# Predictions of a model fitted to DFT (not calculations)

At the ML-r²SCAN level, a (211)-oriented surface of AgLiSc2Se4 (space group I-4) shows an ionization potential of 5.8 eV.

At the ML-r²SCAN level, a (221)-oriented surface of scandium pyrogermanate (Sc2Ge2O7) (space group C2/c) shows an ionization potential of 7.5 eV.

At the ML-r²SCAN+rVV10 level, a (11-22)-oriented surface of CrCsSe2Te6 (space group P312) shows an ionization potential of 4.6 eV.

According to ML-r²SCAN, the (100) surface of Ba4Pb2Al3Ta3O18 (space group Imm2) has an ionization potential of 5.7 eV.

According to ML-r²SCAN, a (101)-oriented surface of ordered HfTlAgSe2.25S0.75 (space group Pmma) has an ionization potential of 4.8 eV.

According to ML-r²SCAN, the (-111) surface of KLaW2O8 (space group P-1) has an ionization potential of 7.1 eV.

According to ML-r²SCAN, the (010) surface of Hf2V2SnMoO13 (space group Cm) has an ionization potential of 6.2 eV.

According to ML-r²SCAN+rVV10, a (10-10)-oriented surface of InO2 (space group R-3) has an ionization potential of 5.9 eV.

According to ML-r²SCAN, a (11-1)-oriented surface of lutetium niobate (LuNbO4) (space group P2_1/c) has an ionization potential of 7.3 eV.

According to ML-r²SCAN+rVV10, the (001) surface of NbAtF2Cl (space group C2/m) has an ionization potential of 6.0 eV.

According to ML-r²SCAN+rVV10, a (01-12)-oriented surface of FrLiMgSe2 (space group R3) has an ionization potential of 4.3 eV.

At the ML-r²SCAN+rVV10 level, the (100) surface of AlTeBr (space group Pnma) shows an ionization potential of 6.5 eV.

At the ML-r²SCAN level, a (310)-oriented surface of O5Sr4Zn (space group I4/m) shows an ionization potential of 3.6 eV.

At the ML-r²SCAN level, a (010)-oriented surface of calcium silicon nitride (CaSiN2) (space group Cmce) shows an ionization potential of 2.4 eV.

According to ML-r²SCAN+rVV10, the (104) surface of Au2GeSe3 (space group P-1) has an ionization potential of 5.8 eV.

At the ML-r²SCAN level, a (10-10)-oriented surface of Ga3S14SbSi2Sr3 (space group P321) shows an ionization potential of 6.0 eV.

According to ML-r²SCAN, the (110) surface of Cd2ZnTe3 (space group Imm2) has an ionization potential of 5.5 eV.

At the ML-r²SCAN+rVV10 level, a (001)-oriented surface of CdSb2Sr2 (space group Pnma) shows an ionization potential of 3.4 eV.

At the ML-r²SCAN+rVV10 level, a (001)-oriented surface of Cs2Hf2O5 (space group C2/m) shows an ionization potential of 4.5 eV.

According to ML-r²SCAN+rVV10, a (100)-oriented surface of osmium disulfide (OsS2) (space group Pa-3) has an ionization potential of 5.1 eV.

According to ML-r²SCAN+rVV10, the (010) surface of CaSc2O4 (space group Pnma) has an ionization potential of 5.2 eV.

According to ML-r²SCAN, a (20-1)-oriented surface of P3Si2Sn (space group C2/m) has an ionization potential of 5.4 eV.

According to ML-r²SCAN+U+rVV10, a (001)-oriented surface of Mn2O10Rb5 (space group P-1) has an ionization potential of 4.4 eV.

According to ML-r²SCAN+rVV10, a (001)-oriented surface of CuK2Se4Ti (space group Fddd) has an ionization potential of 4.5 eV.